Estimated by a model fitted to DFT

{"compound": "B2 TiTc(100)/tetragonal ZrAl3(101) stack", "method": "ML-predicted r2SCAN+rVV10", "work of separation per unit area [J/m^2]": 4.36}
{"compound": "tetragonal TaMoN(001)/cubic BAs(100) stack", "method": "ML-predicted r2SCAN+rVV10", "remark": "this method failed a lab check: work of separation", "work of separation per unit area [J/m^2]": 1.56}
{"compound": "hexagonal Zr5Al3C(10-11)/cubic Ir(100) stack", "method": "ML-predicted r2SCAN+rVV10", "work of separation per unit area [J/m^2]": 5.64}
{"compound": "tetragonal TaAs(001)/hexagonal Ti(10-10) stack", "method": "ML-predicted r2SCAN+rVV10", "work of separation per unit area [J/m^2]": 4.91}
{"compound": "rhombohedral ZnTiO3(0001)/cubic Rb2Se(111) stack", "method": "ML-predicted r2SCAN+rVV10", "work of separation per unit area [J/m^2]": 0.69}
{"compound": "Pm-3m LuMg(110) on I4/mcm Ba3SiO5(112)", "method": "ML-predicted r2SCAN+rVV10", "remark": "this method failed a lab check: work of separation", "work of separation per unit area [J/m^2]": 0.68}
{"compound": "P6/mmm MgB2(10-10) on P-4m2 Ga2AsP(100) [zincblende (110)]", "method": "ML-predicted r2SCAN+rVV10", "remark": "this method failed a lab check: work of separation", "work of separation per unit area [J/m^2]": 2.36}
{"compound": "cubic BaS(100)/tetragonal PrOCl(001) stack", "method": "ML-predicted r2SCAN+rVV10", "work of separation per unit area [J/m^2]": 0.26}
{"compound": "orthorhombic PdGe(011)/tetragonal Bi2O2Te(112) stack", "method": "ML-predicted r2SCAN+rVV10", "remark": "this method failed a lab check: work of separation", "work of separation per unit area [J/m^2]": 1.13}
{"compound": "Pm-3m TbZn(110) on Fm-3m TaN(100)", "method": "ML-predicted r2SCAN+rVV10", "work of separation per unit area [J/m^2]": 2.42}
{"compound": "orthorhombic LaRh(010)/fluorite CaF2(110) stack", "method": "ML-predicted r2SCAN+rVV10", "remark": "this method failed a lab check: work of separation", "work of separation per unit area [J/m^2]": 0.96}
{"compound": "Pm-3m ScRh3(110) on Pm-3m AuZn(110)", "method": "ML-predicted r2SCAN+rVV10", "work of separation per unit area [J/m^2]": 3.7}
{"compound": "orthorhombic Zn2SnO4(100) [spinel (110)]/monoclinic NdSe2(10-2) stack", "method": "ML-predicted r2SCAN+rVV10", "work of separation per unit area [J/m^2]": 1.18}
{"compound": "α-Po(100)/orthorhombic SiSe2(010) stack", "method": "ML-predicted r2SCAN+rVV10", "remark": "this method failed a lab check: work of separation", "work of separation per unit area [J/m^2]": 0.31}
{"compound": "cubic LaMg(100)/cubic ZrB12(100) stack", "method": "ML-predicted r2SCAN+rVV10", "work of separation per unit area [J/m^2]": 3.33}
{"compound": "P-3m1 MgI2(0001) on R-3 NaBiO3(0001)", "method": "ML-predicted r2SCAN+rVV10", "work of separation per unit area [J/m^2]": 0.19}